Estimates from a network trained on simulations for known or invented materials:

When substitutional scandium on the nitrogen site (Sc_N) in Th2(CN2)N2 (P-3m1, trigonal) is calculated with ML-HSE06 (remark: further charges may be stable), the charge-state transition level (0/-) referenced to the VBM is 2.47 eV. We ran ML-DD-RSH-CAM on substitutional tungsten on the tantalum site (W_Ta) in Bi7Ta3O18 (P1, triclinic) (remark: further charges may be stable) and found that its charge-state transition level (0/-) referenced to the VBM is 3.78 eV. When a nitrogen-on-gadolinium antisite defect (N_Gd) in GdNbSiN4 (Pna2_1, orthorhombic) is calculated with ML-r²SCAN with HSE06 band edges (remark: further charges may be stable), the charge-state transition level (0/-) referenced to the VBM is 1.80 eV. When Mn on In's site in Fr3KIn4H16S16 (P-1) is calculated with ML-DD-RSH-CAM (remark: further charges may be stable), the charge-state transition level (0/-) referenced to the VBM is 1.90 eV. When N on Sb's site in Sr2GaSbO6 (I4/m) is calculated with ML-r²SCAN with HSE06 band edges (remark: further charges may be stable), the charge-state transition level (0/-) referenced to the VBM is 2.31 eV. We ran ML-HSE06 on substitutional aluminum on the germanium site (Al_Ge) in Ge3N4 (germanium(IV) nitride) (P6_3/m, hexagonal) (remark: further charges may be stable) and found that its charge-state transition level (0/-) referenced to the VBM is 0.71 eV. When substitutional gold on the magnesium site (Au_Mg) in MgB2C2 (Cmce, orthorhombic) is calculated with ML-r²SCAN with HSE06 band edges (remark: further charges may be stable), the charge-state transition level (0/-) referenced to the VBM is 0.74 eV. We ran ML-DD-RSH-CAM on substitutional magnesium on the aluminum site (Mg_Al) in ZnAl2Te4 (zinc aluminum telluride) (I-4, tetragonal) (remark: further charges may be stable) and found that its charge-state transition level (0/-) referenced to the VBM is 0.20 eV. When substitutional lithium on the zinc site (Li_Zn) in ZnSiO3 (zinc metasilicate) (C2/c, monoclinic) is calculated with ML-r²SCAN with HSE06 band edges (remark: further charges may be stable), the charge-state transition level (0/-) referenced to the VBM is 1.56 eV. When substitutional gallium on the selenium site (Ga_Se) in BaSe3 (barium triselenide) (P-42_1m, tetragonal) is calculated with ML-HSE06 (remark: further charges may be stable), the charge-state transition level (0/-) referenced to the VBM is 1.09 eV. When substitutional aluminum on the silicon site (Al_Si) in SiSeS (Cmmm, orthorhombic) is calculated with ML-HSE06 (remark: further charges may be stable), the charge-state transition level (0/-) referenced to the VBM is 0.71 eV. We ran ML-r²SCAN with HSE06 band edges on a silicon vacancy (V_Si) in Si3N4 (silicon nitride) (P2/m, monoclinic) (remark: further charges may be stable) and found that its charge-state transition level (0/-) referenced to the VBM is 1.57 eV. When substitutional molybdenum on the arsenic site (Mo_As) in NASICON-type NaHf2(AsO4)3 is calculated with ML-HSE06 (remark: further charges may be stable), the charge-state transition level (0/-) referenced to the VBM is 4.95 eV. We ran ML-r²SCAN+rVV10 with HSE06 band edges on interstitial H in RbAuSe (Cmcm) (remark: further charges may be stable) and found that its charge-state transition level (0/-) referenced to the VBM is 1.42 eV. When substitutional nitrogen on the oxygen site (N_O) in Fe7AlO12 (C2/c, monoclinic) is calculated with ML-HSE06 (remark: further charges may be stable), the charge-state transition level (0/-) referenced to the VBM is 1.37 eV. We ran ML-r²SCAN+rVV10 with HSE06 band edges on interstitial hydrogen (H_i) in BS2 (boron disulfide) (P2_1/c, monoclinic) (remark: further charges may be stable) and found that its charge-state transition level (0/-) referenced to the VBM is 1.60 eV. When a fluorine vacancy (V_F) in Na3PbF7 (Cm, monoclinic) is calculated with ML-HSE06 (remark: further charges may be stable), the charge-state transition level (0/-) referenced to the VBM is 4.05 eV. We ran ML-r²SCAN+rVV10 with HSE06 band edges on substitutional iodine on the sulfur site (I_S) in As2S3 (diarsenic trisulfide) (P2_1/c, monoclinic) (remark: further charges may be stable) and found that its charge-state transition level (0/-) referenced to the VBM is 2.05 eV. We ran ML-r²SCAN with HSE06 band edges on a germanium self-interstitial (Ge_i) in Ca2GeS4 (Pnma, orthorhombic) (remark: further charges may be stable) and found that its charge-state transition level (0/-) referenced to the VBM is 2.81 eV. When Zn on Sc's site in ScN (Fm-3m) is calculated with ML-HSE06 (remark: further charges may be stable), the charge-state transition level (0/-) referenced to the VBM is 0.00 eV. We ran ML-r²SCAN with HSE06 band edges on substitutional magnesium on the aluminum site (Mg_Al) in Ca2Al2O5 (dicalcium aluminate) (Fmmm, orthorhombic) (remark: further charges may be stable) and found that its charge-state transition level (0/-) referenced to the VBM is 1.03 eV. When an arsenic vacancy (V_As) in Ni2Ge3As10Se20 (C2, monoclinic) is calculated with ML-HSE06 (remark: further charges may be stable), the charge-state transition level (0/-) referenced to the VBM is 0.32 eV. We ran ML-HSE06 on substitutional lithium on the mercury site (Li_Hg) in HgB4As4S (I-4, tetragonal) (remark: further charges may be stable) and found that its charge-state transition level (0/-) referenced to the VBM is 0.02 eV. When Li on Sr's site in Sr2GaAlSe5 (Cmc21) is calculated with ML-HSE06 (remark: further charges may be stable), the charge-state transition level (0/-) referenced to the VBM is 0.37 eV.